| Formula | Symmetry | Functional | Remark | Result |
|---|---|---|---|---|
| cubic MgSe(100) with an orthorhombic SrBi2Ta2O9(100) overlayer | - | ML-r2SCAN+rVV10 | this method failed a lab check | separation work 1.2 J m-2 |
| HfAs2O7 (hafnium pyroarsenate) | No. 5 | ML-r2SCAN+rVV10 | - | CBM effective mass 0.6 m_0 |
| melt-quenched amorphous Ti0.74Nb0.26O2.13 | - | ML-r2SCAN+rVV10 | a learned potential made the glass | Young's modulus 108 GPa |
| C2/c SnNb2O6(100) on Fm-3m RbF(100) | - | ML-r2SCAN+rVV10 with HSE06 band edges | - | VBM of SnNb2O6 relative to RbF 3.1 eV |
| AuGa/N-terminated diamond(111) contact | - | ML-r²SCAN | - | interfacial energy 4.3 J m-2 |
| amorphous Si75Ti18La7 oxynitride with 69% N | - | ML-r2SCAN+rVV10 | a learned potential made the glass | Young's modulus 169 GPa |
| CaMgGe2N4 | No. 33 | ML-r²SCAN | - | average linear thermal expansion coefficient at 300 K 5 ppm/K |
| Fm-3m KCl(100) on I-42d CuAlS2(110), fit 3 | - | ML-r2SCAN+rVV10 with HSE06 band edges | - | VBM of KCl relative to CuAlS2 -2.7 eV |
| half-Heusler TiNiSb | - | ML-r²SCAN | without LO-TO splitting | highest optical phonon frequency at Γ 225 cm⁻¹ |
| ScPt on ZnO(10-10) | - | ML-r2SCAN with HSE06 band edges | this method failed a lab check | electron Schottky barrier -0.3 eV |
| AgAuSn3 | No. 15 | ML-GGA-PBEsol | - | intrinsic resistivity at 300 K 26 μΩ·cm |
| double perovskite barium yttrium tantalate | No. 225 | ML-r²SCAN | - | effective mass of holes 2.3 m_0 |
| ScIn3/diamond(001) contact | - | ML-r2SCAN with HSE06 band edges | this method failed a lab check | electron Schottky barrier 4.2 eV |
| LaSi2/In2AsP(110) contact | - | ML-r²SCAN | - | interfacial energy -0.2 J m-2 |
| Hf2Ni/H-terminated diamond(001) contact | - | ML-r2SCAN with HSE06 band edges | this method failed a lab check | electron Schottky barrier 4.5 eV |
| KTaO3/Ba0.5Sr0.5Hf0.75Ti0.25O3 heterojunction grown on Sr0.5Ca0.5SnO3(001) | - | an ML model of a dielectric-dependent hybrid + SOC | this method failed a lab check | CBM of Ba0.5Sr0.5Hf0.75Ti0.25O3 relative to KTaO3 0.8 eV |